Properties predicted by machine learning for real and hypothetical materials (not first-principles results):

| formula | symmetry | method | formation energy per atom [eV atom⁻¹] |
|---|---|---|---|
| Sc3RhB2 | Pbcm | ML-r²SCAN | -0.68 |
| K₃ZrNb₉N₁₃ | I4/mmm | ML-r²SCAN | -1.18 |
| Ba₈Sn₄Sb₄As₃P | Pm | ML-r2SCAN+rVV10 | -1.01 |
| Al₄In₄CuTc₂ | P4/mmm | ML-OFR2 | -0.14 |